Output of a DFT surrogate for materials that may not exist.

Calculations on Al1 Ga3 Gd4 Ge8 Zn4 (P3m1, no. 156) with ML-DFT (r2SCAN) yield a bulk over shear modulus of 1.76. Calculations on Al2 La1 Sb3 (Cmmm, no. 65) with ML-DFT (r2SCAN) yield a bulk over shear modulus of 2.10.